| Formula | Symmetry | Functional | Electronic contribution to the dielectric constant |
|---|---|---|---|
| Rb2GeF6 | P42/mnm | ML-HSE06 | 1.93 |
| triclinic C2H5CdN3O5S | P-1 | ML-HSE06 | 2.51 |